These calculated values have been blurred a little, so none is exact

With approximate HSE, we obtain for Al on Si's site next to As on Si's site in 4H-SiC [P63mc] an E_bind (energy released on pairing) for Fermi energy at mid-gap of 0.39 eV. Calculations on the C_O–Li_i complex in monoclinic hafnium dioxide with approximate HSE (remark: the host may rearrange around C_O–Li_i(+7); C_O–Li_i(+7) may not be converged; C_O–Li_i(+5) may not be converged) yield a (7+/5+) charge transition level above the VBM of 1.45 eV.